Estimates for ideal, clean interfaces

According to ML-estimated r²SCAN+rVV10, Na2Se(110) covered by HfIr3(111) (remark: this method failed a lab check: work of separation) has a work of separation of 1.31 J m⁻².
At the ML-estimated r²SCAN+rVV10 level, BaSnF6(11-20) covered by TiSi2(010) (Fddd) (remark: this method failed a lab check: work of separation) shows a work of separation of 0.64 J m⁻².